1. SI (C2/m, No. 12): ML-GW (G0W0 from r2SCAN) predicted minimum vertical gap between the valence and conduction bands 2.5 eV
2. KTlAgBr5 (C2/c): ML-DFT-HSE06 predicted minimum vertical gap between the valence and conduction bands 1.7 eV
3. Cu₂HfO₄ (C2/m, No. 12): ML-DFT-r2SCAN predicted minimum vertical gap between the valence and conduction bands 0.9 eV
4. Te16H18O8Zn (C2): ML-r2SCAN+rVV10 predicted minimum vertical gap between the valence and conduction bands 1.0 eV
5. S₄ZnP₂ (R3m, No. 160): ML-r2SCAN+rVV10 predicted minimum vertical gap between the valence and conduction bands 1.4 eV
6. Bi2GeTe4 (P-42m): ML-HSE06+D3 predicted minimum vertical gap between the valence and conduction bands 0.7 eV
7. Lu2SeS3O3 (I-42m): ML-DFT-r2SCAN predicted minimum vertical gap between the valence and conduction bands 1.3 eV
8. HgZnSeS (Cc): ML-r2SCAN+rVV10 predicted minimum vertical gap between the valence and conduction bands 0.7 eV
9. Rb₂MnO₃ (Pmn2₁, No. 31): ML-DFT-HSE06 predicted minimum vertical gap between the valence and conduction bands 3.0 eV
10. Rb₂NpF₈ (I4/mmm, No. 139): ML-r2SCAN+U predicted minimum vertical gap between the valence and conduction bands 1.7 eV
11. CoNbO₄ (P2/c, No. 13): ML-r2SCANh predicted minimum vertical gap between the valence and conduction bands 2.6 eV
12. C₆H₉ClN₂O₆S (P2₁, No. 4): ML-DFT-r2SCAN predicted minimum vertical gap between the valence and conduction bands 4.1 eV